Machine-learning estimates for known or invented materials (not first-principles results)

We ran ML-r2SCAN on cubic Zr4Co2C [Fd-3m] and found that its T_Debye is 424 K.
When LaNi9Ge4 [I4/mcm] is calculated with ML-r2SCAN, the T_Debye is 352 K.